Machine-learning estimates, not calculations

{"compound": "wurtzite GaN", "system": "interstitial Mo atom in charge state +1", "method": "ML-HSE06", "long-range migration barrier [eV]": 1.46}
{"compound": "zinc-blende GaP", "system": "Cd on the Ga sublattice directly beside substitutional Ba on the Ga site", "method": "ML-predicted HSE06", "binding energy, neutral complex from neutral partners [eV]": 0.74}
{"compound": "4H-SiC", "space_group": "P63mc", "system": "complex of a Cr atom at an interstitial site and a F interstitial", "method": "ML-predicted HSE06", "neutral binding energy [eV]": 3.51}
{"compound": "monoclinic HfO2", "system": "Mg_Hf-Ni_Hf complex", "method": "ML-estimated HSE06", "defect-pair binding energy for Mg_Hf(-2) + Ni_Hf(-1) → Mg_Hf–Ni_Hf(-3) [eV]": -0.06}
{"compound": "rhombohedral LaAlO3", "system": "interstitial N as a nearest neighbour of a single W atom replacing La", "method": "ML-HSE06", "remark": "shallow levels aren't counted", "+2/+1 charge-state transition energy above the VBM [eV]": 2.5}
{"compound": "Cu", "system": "As_Cu with a neighbouring V_Cu, fcc", "method": "ML-r2SCAN", "energy barrier for diffusion (excluding formation) [eV]": 0.87}
{"compound": "diamond-cubic Ge", "space_group": "Fd-3m", "system": "Bi occupying one Ge site and a single Pt atom replacing Ge side by side", "method": "ML-estimated HSE06", "binding energy with the Fermi level at mid-gap [eV]": 0.4}
{"compound": "rutile TiO2", "space_group": "P42/mnm", "system": "C_Ti-F_i complex", "method": "ML-estimated HSE06", "binding energy (positive if they attract) (Fermi level at the host's own trapped hole's level) [eV]": 0.96}